# Surrogate-model predictions

## Pd6AlZr (space group P4/mmm)
ML-DFT (r2SCAN) results
bandgap calculated with spin–orbit coupling (SOC): 0.0 eV